CsTi4S8 (R-3m), (0001) surface; ML-r²SCAN; adsorption energy of H by r2SCAN 0.54 eV
Si0.75Ge0.125Sn0.125/SiGe (40.625% Ge), pseudomorphic on Si(110); ML-HSE06+SOC (remark: this method failed a lab check); hole barrier from the first layer into the second 0.20 eV
amorphous 36.1Nb2O5–43.5GeO2–20.4WO3 (mol%); ML-r²SCAN+rVV10 (remark: a learned potential made the glass); Young's modulus 49.4 GPa
VCoGa (Pnma, No. 62); ML-GGA-PBEsol; shear modulus 72 GPa
amorphous 84SiO2–16CaO (mol%); an ML model of a learned potential; density 2.38 g/cm³
NiThN2 (P4/mmm); ML-GGA-PBEsol; predicted band gap 0.00 eV
R-3m RbTmS2(0001) on Fm-3m ThO2(110); ML-r²SCAN+rVV10 (remark: this method failed a lab check); work of separation 0.36 J/m²
Ca2TiSnSi2O10 (P-1, No. 2), point defect Li_Ca; ML-HSE (remark: further charges may be stable); transition level above valence band (+1/0) 0.65 eV
amorphous Zr31Ta25S44; ML-r²SCAN (remark: a learned potential made the glass); static dielectric constant 20.5
MgO2H2 (0001)/Si (110) junction, fit 2; ML-r²SCAN+rVV10 with HSE06 band edges; valence offset (film less substrate) -0.66 eV
BaGeO3 (P21/c), O vacancy, in the growth that favours it most; ML-r²SCAN with HSE06 band edges (remark: further charges may be stable); formation energy with Fermi level in mid gap 0.45 eV
CsNa2(OH)3 (Cmcm), (010) surface; ML-r²SCAN; ionization potential 3.90 eV
F-43m TiNiSn(110) on Fd-3m ZnRh2O4(100); ML-r²SCAN+rVV10 with HSE06 band edges; valence offset (film less substrate) 1.00 eV
rock salt-type TaN (110)–RuAl (110) interface; ML-r²SCAN+rVV10 (remark: this method failed a lab check); work of separation 4.15 J/m²
SiSnGeSe4 (R-3m), neutral Se vacancy, Se-rich; ML-r²SCAN; formation energy 1.56 eV
CsTiPS5 (P-1, No. 2), point defect V_S; ML-r²SCAN+rVV10 with HSE06 band edges (remark: further charges may be stable); transition level above valence band (0/-1) 2.03 eV
KBa2SiO4F (I4/mcm), (110) surface; ML-r²SCAN; surface energy 0.73 J/m2
Hf7TaIr8 (Fm-3m, No. 225), single Ta ↔ Hf site swap, charge: 0; ML-r²SCAN; energy to exchange two nearby atoms -0.24 eV
β-Ga2O3 (-201)/ScIr2 interface; ML-r²SCAN; interface energy -1.16 J/m²
SiOF2 (Pnna, No. 52); ML-r²SCAN+rVV10; hole mass 8.3 m_e
amorphous Si21As33Se46; an ML model of a learned potential; density 3.56 g/cm³
amorphous Te9S91; ML-r²SCAN+rVV10 (remark: a learned potential made the glass); density 2.41 g/cm³
CdS (0001)/WRh3 interface; ML-r²SCAN; interface energy 1.06 J/m²
Zr2Mo6N3 (110) (Pmma, No. 51); ML-r²SCAN; work function 4.04 eV